Machine-learning estimates, not calculations

crystal & method & W_sep [J m-2] \\
\hline
orthorhombic perovskite NaMgF3(101) on top of orthorhombic Bi2TeO6(010) & surrogate r²SCAN+rVV10 & 1.35 \\